At the ML-DFT-r2SCAN level, a ReOs gate electrode on SiO$_2$ (remark: a learned potential made the glass; this method failed a lab check) shows an effective work function of 4.44 eV.
At the ML-DFT-r2SCAN level, Pd$_3$Cu$_3$Ti$_3$ZrO$_{14}$ in P2 shows an electronic contribution to the dielectric constant of 8.1.
According to ML-DFT-HSE06, SmBe2ScS5 in Pnma (remark: 4f levels left out) has a predicted band gap of 2.55 eV.
According to ML-DFT-r2SCAN, ZrSiNi$_5$B$_2$P$_2$ in P$\bar{3}$c1 has a K$_0$ of 199 GPa.